TiAl₂ on InAlP₂ (110)
functional: ML-r2SCAN
interfacial energy per unit area (γ_int): 0.86 J/m^2

Ba₃La(CN₂)₂F₅ [Cm, No. 8], Ba interstitial migration, ion charge: 2, path: the easiest
functional: ML-HSE06 on a learned potential's paths
migration barrier: 0.86 eV

Mg3Ta2Al4Cr6Pd27 [P4/mmm]
functional: ML-r2SCAN
E_f: -0.50 eV atom⁻¹

NaScO₂ [R3̄m, No. 166], neutral point defect V_O, O-rich conditions
functional: ML-r2SCAN
formation energy E_f: 7.25 eV